Estimates from a network trained on simulations for real and hypothetical materials (not first-principles results)

formula, functional, remark, result
K0.5Ag0.5Nb0.75Sb0.25O3/KTa0.5Nb0.5O3 on BaTiO3(001), an ML model of a dielectric-dependent hybrid+SOC, this method failed a lab check, valence band offset Ev(K0.5Ag0.5Nb0.75Sb0.25O3) − Ev(KTa0.5Nb0.5O3) 0.14 eV
"PbHfO3/Sr0.5Pb0.5Hf0.5Ti0.5O3 interface, coherently strained to (001)-oriented Sr0.5Ca0.5HfO3", an ML model of a dielectric-dependent hybrid+SOC, this method failed a lab check, valence band offset Ev(PbHfO3) − Ev(Sr0.5Pb0.5Hf0.5Ti0.5O3) -0.01 eV
Sr0.5Ca0.5Hf0.25Sn0.75O3/SrHf0.5Ti0.5O3 on BiScO3(001), an ML model of a dielectric-dependent hybrid+SOC, this method failed a lab check, valence band offset Ev(Sr0.5Ca0.5Hf0.25Sn0.75O3) − Ev(SrHf0.5Ti0.5O3) -0.50 eV
"SrZr0.25Hf0.75O3/PbHf0.25Ti0.75O3 interface, coherently strained to (001)-oriented SrHf0.25Ti0.75O3", an ML model of a dielectric-dependent hybrid+SOC, this method failed a lab check, valence band offset Ev(SrZr0.25Hf0.75O3) − Ev(PbHf0.25Ti0.75O3) -1.48 eV
"Sr0.5Ca0.5SnO3/LaAl0.25Sc0.75O3 interface, coherently strained to (001)-oriented BaSnO3", an ML model of a dielectric-dependent hybrid+SOC, this method failed a lab check, valence band offset Ev(Sr0.5Ca0.5SnO3) − Ev(LaAl0.25Sc0.75O3) -0.66 eV
"β-Al0.25Ga1.75O3/β-Ga2O3 interface, coherently strained to (−201)-oriented β-Lu2O3", an ML model of a dielectric-dependent hybrid+SOC, this method failed a lab check, valence band offset Ev(β-Al0.25Ga1.75O3) − Ev(β-Ga2O3) 0.02 eV
β-Al0.75Ga1.25O3/β-Al0.5In0.25Ga1.25O3 on β-Lu0.25In1.75O3(010), an ML model of a dielectric-dependent hybrid+SOC, this method failed a lab check, valence band offset Ev(β-Al0.75Ga1.25O3) − Ev(β-Al0.5In0.25Ga1.25O3) -0.05 eV
"SrSn0.25Ti0.75O3/YSc0.5In0.5O3 interface, coherently strained to (001)-oriented La0.5Y0.5ScO3", an ML model of a dielectric-dependent hybrid+SOC, this method failed a lab check, valence band offset Ev(SrSn0.25Ti0.75O3) − Ev(YSc0.5In0.5O3) 0.18 eV
"SrHfO3/SrSnO3 interface, coherently strained to (001)-oriented Ba0.5Pb0.5Zr0.5Ge0.5O3", an ML model of a dielectric-dependent hybrid+SOC, this method failed a lab check, valence band offset Ev(SrHfO3) − Ev(SrSnO3) 0.21 eV
"KTaO3/SrSnO3 interface, coherently strained to (001)-oriented SrTiO3", an ML model of a dielectric-dependent hybrid+SOC, this method failed a lab check, valence band offset Ev(KTaO3) − Ev(SrSnO3) 0.40 eV
"SrHfO3/NaTa0.5Sb0.5O3 interface, coherently strained to (001)-oriented SrTiO3", an ML model of a dielectric-dependent hybrid+SOC, this method failed a lab check, valence band offset Ev(SrHfO3) − Ev(NaTa0.5Sb0.5O3) 0.27 eV
β-Al0.5In0.25Ga1.25O3/β-Al1.25In0.25Ga0.5O3 on β-In2O3(010), an ML model of a dielectric-dependent hybrid+SOC, this method failed a lab check, valence band offset Ev(β-Al0.5In0.25Ga1.25O3) − Ev(β-Al1.25In0.25Ga0.5O3) 0.27 eV
"β-In0.25Ga1.75O3/β-Al1.25Ga0.75O3 interface, coherently strained to (−201)-oriented β-Al0.75In0.25GaO3", an ML model of a dielectric-dependent hybrid+SOC, this method failed a lab check, valence band offset Ev(β-In0.25Ga1.75O3) − Ev(β-Al1.25Ga0.75O3) 0.41 eV
β-Al0.5Ga1.5O3/β-Al0.5In0.5GaO3 on β-AlGaO3(010), an ML model of a dielectric-dependent hybrid+SOC, this method failed a lab check, valence band offset Ev(β-Al0.5Ga1.5O3) − Ev(β-Al0.5In0.5GaO3) -0.22 eV
"Sr0.5Pb0.5SnO3/NaTa0.5Nb0.5O3 interface, coherently strained to (001)-oriented Sr0.5Pb0.5SnO3", an ML model of a dielectric-dependent hybrid+SOC, this method failed a lab check, valence band offset Ev(Sr0.5Pb0.5SnO3) − Ev(NaTa0.5Nb0.5O3) 0.35 eV
"YInO3/CaSnO3 interface, coherently strained to (001)-oriented BiAl0.25Sc0.75O3", an ML model of a dielectric-dependent hybrid+SOC, this method failed a lab check, valence band offset Ev(YInO3) − Ev(CaSnO3) 1.04 eV
Ba0.5Pb0.5Hf0.25Ti0.75O3/KTaO3 on KNbO3(001), an ML model of a dielectric-dependent hybrid+SOC, this method failed a lab check, valence band offset Ev(Ba0.5Pb0.5Hf0.25Ti0.75O3) − Ev(KTaO3) 0.77 eV
"β-In0.25Ga1.75O3/β-Al1.5Ga0.5O3 interface, coherently strained to (010)-oriented β-Ga2O3", an ML model of a dielectric-dependent hybrid+SOC, this method failed a lab check, valence band offset Ev(β-In0.25Ga1.75O3) − Ev(β-Al1.5Ga0.5O3) 0.09 eV
"β-Ga2O3/β-Al1.25In0.5Ga0.25O3 interface, coherently strained to (001)-oriented β-Al0.5Ga1.5O3", an ML model of a dielectric-dependent hybrid+SOC, this method failed a lab check, valence band offset Ev(β-Ga2O3) − Ev(β-Al1.25In0.5Ga0.25O3) 0.04 eV
"β-In0.25Ga1.75O3/β-AlIn0.25Ga0.75O3 interface, coherently strained to (001)-oriented β-Al0.25In0.25Ga1.5O3", an ML model of a dielectric-dependent hybrid+SOC, this method failed a lab check, valence band offset Ev(β-In0.25Ga1.75O3) − Ev(β-AlIn0.25Ga0.75O3) 0.13 eV
"La0.5Bi0.5Al0.75In0.25O3/LaSc0.5Lu0.5O3 interface, coherently strained to (001)-oriented SrTiO3", an ML model of a dielectric-dependent hybrid+SOC, this method failed a lab check, valence band offset Ev(La0.5Bi0.5Al0.75In0.25O3) − Ev(LaSc0.5Lu0.5O3) -0.14 eV
"Sr0.5Ca0.5TiO3/PbZr0.75Sn0.25O3 interface, coherently strained to (001)-oriented K0.5Na0.5TaO3", an ML model of a dielectric-dependent hybrid+SOC, this method failed a lab check, valence band offset Ev(Sr0.5Ca0.5TiO3) − Ev(PbZr0.75Sn0.25O3) -0.58 eV
"SrSn0.75Ge0.25O3/LaAlO3 interface, coherently strained to (001)-oriented SrTiO3", an ML model of a dielectric-dependent hybrid+SOC, this method failed a lab check, valence band offset Ev(SrSn0.75Ge0.25O3) − Ev(LaAlO3) -0.57 eV
"AgTaO3/BiAl0.25Y0.75O3 interface, coherently strained to (001)-oriented LaInO3", an ML model of a dielectric-dependent hybrid+SOC, this method failed a lab check, valence band offset Ev(AgTaO3) − Ev(BiAl0.25Y0.75O3) -0.29 eV
"BaTiO3/La0.5Y0.5ScO3 interface, coherently strained to (001)-oriented LaScO3", an ML model of a dielectric-dependent hybrid+SOC, this method failed a lab check, valence band offset Ev(BaTiO3) − Ev(La0.5Y0.5ScO3) 0.38 eV
"PbZr0.75Ti0.25O3/CaHfO3 interface, coherently strained to (001)-oriented Sr0.5Pb0.5Hf0.75Ti0.25O3", an ML model of a dielectric-dependent hybrid+SOC, this method failed a lab check, valence band offset Ev(PbZr0.75Ti0.25O3) − Ev(CaHfO3) 1.22 eV
"β-Al0.75In0.5Ga0.75O3/β-Al1.5In0.5O3 interface, coherently strained to (001)-oriented β-Al1.25Ga0.75O3", an ML model of a dielectric-dependent hybrid+SOC, this method failed a lab check, valence band offset Ev(β-Al0.75In0.5Ga0.75O3) − Ev(β-Al1.5In0.5O3) 0.37 eV
Ba0.5Pb0.5TiO3/NaTaO3 on SrTiO3(001), an ML model of a dielectric-dependent hybrid+SOC, this method failed a lab check, valence band offset Ev(Ba0.5Pb0.5TiO3) − Ev(NaTaO3) 1.36 eV
"LaInO3/La0.5Bi0.5Al0.25Lu0.75O3 interface, coherently strained to (001)-oriented SrTiO3", an ML model of a dielectric-dependent hybrid+SOC, this method failed a lab check, valence band offset Ev(LaInO3) − Ev(La0.5Bi0.5Al0.25Lu0.75O3) -0.69 eV
"β-Al0.5Ga1.5O3/β-LuGaO3 interface, coherently strained to (010)-oriented β-Al0.5Ga1.5O3", an ML model of a dielectric-dependent hybrid+SOC, this method failed a lab check, valence band offset Ev(β-Al0.5Ga1.5O3) − Ev(β-LuGaO3) -0.22 eV
"Sr0.5Pb0.5TiO3/BiAl0.25Sc0.75O3 interface, coherently strained to (001)-oriented BaTiO3", an ML model of a dielectric-dependent hybrid+SOC, this method failed a lab check, valence band offset Ev(Sr0.5Pb0.5TiO3) − Ev(BiAl0.25Sc0.75O3) 0.14 eV
"K0.5Na0.5SbO3/PbTiO3 interface, coherently strained to (001)-oriented Ba0.5Pb0.5Zr0.5Ge0.5O3", an ML model of a dielectric-dependent hybrid+SOC, this method failed a lab check, valence band offset Ev(K0.5Na0.5SbO3) − Ev(PbTiO3) -1.48 eV